- a-(ZrO₂)₀.₆₈(SiO₂)₀.₂₈₉(La₂O₃)₀.₀₃₁: ML-r2SCAN (remark: a learned potential made the glass) low-frequency dielectric constant 17
- a-(HfO₂)₀.₇₈(CaO)₀.₂₂: ML-r2SCAN (remark: a learned potential made the glass) low-frequency dielectric constant 18
- a-(La₂O₃)₀.₈₃₅(WO₃)₀.₁₆₅: ML-r2SCAN (remark: a learned potential made the glass) low-frequency dielectric constant 26
- amorphous Al61Mg39 oxide: ML-r2SCAN (remark: a learned potential made the glass) low-frequency dielectric constant 9
- amorphous Ta66Ge20Ga14 oxide: ML-r2SCAN (remark: a learned potential made the glass) low-frequency dielectric constant 14
- amorphous Si25Ga18Se57: ML-r2SCAN (remark: a learned potential made the glass) low-frequency dielectric constant 9
- a-La₀.₄₉Hf₀.₂₆Ba₀.₂₅O₁.₀₅₈N₀.₂₉₈: ML-r2SCAN (remark: a learned potential made the glass) low-frequency dielectric constant 21
- a-(SnO₂)₀.₅₇₁(Na₂O)₀.₂₅₇(In₂O₃)₀.₁₇₁: ML-r2SCAN (remark: a learned potential made the glass) low-frequency dielectric constant 13
- a-Zr₀.₇₁B₀.₂₉O₁.₀₀₆N₀.₅₆₆: ML-r2SCAN (remark: a learned potential made the glass) low-frequency dielectric constant 22
- a-Ca₅₈N₁₈H₂₄ (mass density 2.168 g cm⁻³): ML-r2SCAN (remark: a learned potential made the glass) low-frequency dielectric constant 13
- a-(WO₃)₀.₅₅₈(B₂O₃)₀.₁₆₃(HfO₂)₀.₂₇₉: ML-r2SCAN (remark: a learned potential made the glass) low-frequency dielectric constant 9
- amorphous Sn38In32Si25Ni5 oxide: ML-r2SCAN (remark: a learned potential made the glass) low-frequency dielectric constant 12
- a-Si₀.₆₁Y₀.₃₅Al₀.₀₄O₀.₅₇₁N₀.₈₂₂: ML-r2SCAN (remark: a learned potential made the glass) low-frequency dielectric constant 13
- a-Sn₃₅As₁₄Sb₅₁: ML-r2SCAN (remark: a learned potential made the glass) low-frequency dielectric constant 34
- a-Si₀.₈₅B₀.₁₅O₁.₃₀₆N₀.₄₁₂: ML-r2SCAN (remark: a learned potential made the glass) low-frequency dielectric constant 4.5
- a-Si₀.₉B₀.₁O₀.₈₇₆N₀.₇₁₆: ML-r2SCAN (remark: a learned potential made the glass) low-frequency dielectric constant 5.6
- a-(La₂O₃)₀.₅₇₅(SiO₂)₀.₂₉₉(CaO)₀.₁₂₆: ML-r2SCAN (remark: a learned potential made the glass) low-frequency dielectric constant 21
- a-Ga₁₁Ge₂₂Si₂₆Te₄₁: ML-r2SCAN (remark: a learned potential made the glass) low-frequency dielectric constant 18
- a-(SiO₂)₀.₉₂₅(Sc₂O₃)₀.₀₇₅: ML-r2SCAN (remark: a learned potential made the glass) low-frequency dielectric constant 4.8
- amorphous Hf49Si31Ba20 oxide: ML-r2SCAN (remark: a learned potential made the glass) low-frequency dielectric constant 12
- a-(TeO₂)₀.₈₂₇(TiO₂)₀.₁₅₃(La₂O₃)₀.₀₂: ML-r2SCAN (remark: a learned potential made the glass) low-frequency dielectric constant 24
- a-(Al₂O₃)₀.₅₁₆(SiO₂)₀.₂₇₄(B₂O₃)₀.₀₉₇(SrO)₀.₁₁₃: ML-r2SCAN (remark: a learned potential made the glass) low-frequency dielectric constant 7.2
- a-La₀.₈₁Zr₀.₁₉O₁.₃₆₇N₀.₁₅₂: ML-r2SCAN (remark: a learned potential made the glass) low-frequency dielectric constant 27
- a-Si₈₀C₆N₁₄ (at.%, mass density 2.203 g cm⁻³): ML-r2SCAN (remark: a learned potential made the glass) low-frequency dielectric constant 16
- a-(SnO₂)₀.₄₂₃(Y₂O₃)₀.₁₆₇(SiO₂)₀.₂₉₅(La₂O₃)₀.₁₁₅: ML-r2SCAN (remark: a learned potential made the glass) low-frequency dielectric constant 15
- a-P₀.₆₈Ta₀.₃₂O₀.₇₉₂N₁.₁₃₉: ML-r2SCAN (remark: a learned potential made the glass) low-frequency dielectric constant 12
- a-Si₀.₇₉Ca₀.₂₁O₁.₄₃₉N₀.₂₃₄: ML-r2SCAN (remark: a learned potential made the glass) low-frequency dielectric constant 6.5
- a-(Al₂O₃)₀.₄₄(HfO₂)₀.₅₀₇(Ta₂O₅)₀.₀₅₂: ML-r2SCAN (remark: a learned potential made the glass) low-frequency dielectric constant 13
- a-(ZnO)₀.₈₁₇(Ga₂O₃)₀.₁₀₁(Al₂O₃)₀.₀₈₃: ML-r2SCAN (remark: a learned potential made the glass) low-frequency dielectric constant 11
- a-(HfO₂)₀.₄₈₄(La₂O₃)₀.₁₉₁(ZrO₂)₀.₂₄₂(Y₂O₃)₀.₀₈₃: ML-r2SCAN (remark: a learned potential made the glass) low-frequency dielectric constant 22
- amorphous In39Ga30Sn20Al11 oxide: ML-r2SCAN (remark: a learned potential made the glass) low-frequency dielectric constant 14
- a-(ZrO₂)₀.₆₀₄(MgO)₀.₂₉₇(Bi₂O₃)₀.₀₉₉: ML-r2SCAN (remark: a learned potential made the glass) low-frequency dielectric constant 22